Rough figures, taken from calculations and perturbed at random

Crystal; Space group; System; Theory; Remark; Result
HfO2; Pca21; Ti on Hf's site next to interstitial O; approximate HSE; -; pairing energy (energy cost of separating the pair) for neutral pair from neutral constituents 0.75 eV
β-silicon carbide; -; Hᵢ-B_{Si} pair; approximate HSE; -; pairing energy (energy cost of separating the pair) for (B_{Si}-Hᵢ)⁰ from B_{Si}⁻¹ + Hᵢ⁺¹ 2.35 eV
monoclinic ZrO2; P21/c; Nb on Zr's site next to a vacancy of Zr; approximate HSE; "the host may rearrange around Nb_Zr–v_Zr(0); the host may rearrange around v_Zr(0); v_Zr can rearrange into a lower defect"; pairing energy (energy cost of separating the pair) for neutral pair from neutral constituents 2.45 eV
HfZrO₄ (HZO); Pc; Hᵢ-Al_{Zr} pair, atomically ordered alloy; approximate HSE; -; pairing energy (energy cost of separating the pair) for (Al_{Zr}-Hᵢ)⁺¹ from Al_{Zr}⁰ + Hᵢ⁺¹ 0.64 eV
wurtzite gallium nitride; P6₃mc; Zn_{Ga}-Sn_{Ga} pair; approximate HSE; -; pairing energy (energy cost of separating the pair) for Fermi level at the conduction band minimum 0.78 eV
bixbyite yttrium oxide; -; V_{O}-Hf_{Y} pair; approximate HSE; -; pairing energy (energy cost of separating the pair) for (Hf_{Y}-V_{O})⁰ from Hf_{Y}⁰ + V_{O}⁰ 0.44 eV
corundum (alumina); -; Si_{Al}-Hf_{Al} pair; approximate HSE; -; pairing energy (energy cost of separating the pair) for Fermi level at the valence band maximum -0.22 eV
zinc-blende gallium arsenide; F4̄3m; V_{As}-Ga_{As} pair; approximate HSE; "Ga_As–v_As can rearrange into a lower defect; v_As can rearrange into a lower defect"; pairing energy (energy cost of separating the pair) for (Ga_{As}-V_{As})⁺² from Ga_{As}⁺¹ + V_{As}⁺¹ 0.4 eV
InGaZnO4; P2/m; Li on Zn's site next to a vacancy of O, an ordered alloy; approximate HSE; -; pairing energy (energy cost of separating the pair) for (Li_{Zn}-V_{O})⁻¹ from Li_{Zn}⁻¹ + V_{O}⁰ -0.04 eV
wurtzite zinc oxide; -; Liᵢ-Cu_{Zn} pair; approximate HSE; -; pairing energy (energy cost of separating the pair) for Fermi level at the valence band maximum -0.3 eV
rutile SnO2; P42/mnm; Al on Sn's site next to a vacancy of O; approximate HSE; -; pairing energy (energy cost of separating the pair) for (Al_{Sn}-V_{O})⁺² from Al_{Sn}⁰ + V_{O}⁺² 0.76 eV